# Estimates from a network trained on simulations for known or invented materials (not first-principles results)

We ran ML-r2SCAN+rVV10 on the (001) surface of Sr2SnS4 [P21] and found that its ionisation energy is 4.95 eV.